Rough figures, taken from calculations and perturbed at random.

Here the activation energy for diffusion for the silver–vacancy pair moving on the nickel sublattice in fcc Ni (Fm-3m) is given by approximate r²SCAN as about 2.51 eV.
Note on N on O's site next to Sc on Zr's site in monoclinic ZrO2 (P21/c): minimum energy found with respect to the nearest pair for charge -2 and defect–defect distance 4.27 Å with approximate r²SCAN is about -0.25 eV.
With the approximate r²SCAN functional, the impurity energy difference (Al0.5Ga0.5As bulk minus GaAs bulk) for the Al0.5Ga0.5As/GaAs(001) heterostructure with an interfacial As atom replaced by O (at a coverage of 1.56 × 10¹⁴ atoms cm⁻²) works out to -1.24 eV.
For the valence band lineup (InP measured from In0.875Al0.125As0.1875P0.8125) for the interface of InP with In0.875Al0.125As0.1875P0.8125, coherently strained to (001)-oriented InP, the approximate HSE06 with spin–orbit coupling value is about 0.13 eV.
